# Values estimated by a neural network for real and hypothetical materials (not simulated directly)

When LaBiS3 (space group P21/m) is calculated with ML-GW (G0W0 from r2SCAN), the predicted band gap Eg is 2.01 eV. When Sc₂BiSe (space group P6̄m2) is calculated with ML-HSE, the predicted band gap Eg is 0.00 eV. When Ba₂CuTe₄F₄ (space group Cmmm) is calculated with ML-HSE, the predicted band gap Eg is 0.00 eV. When ZnZrSe₃ (space group P3̄m1) is calculated with ML-HSE, the predicted band gap Eg is 0.95 eV. When KZnInBr₄ (space group P2₁/m) is calculated with ML-HSE, the predicted band gap Eg is 4.07 eV. When BaSeO₄ (barium selenate) (space group P2₁/c) is calculated with ML-HSE, the predicted band gap Eg is 6.13 eV. When TlAgTe2O7 (space group P-1) is calculated with ML-DD-r2SCANH with spin-orbit coupling, the predicted band gap Eg is 3.12 eV. We ran ML-HSE on LiNiPaS3 (space group P21) and found that its predicted band gap Eg is 1.27 eV.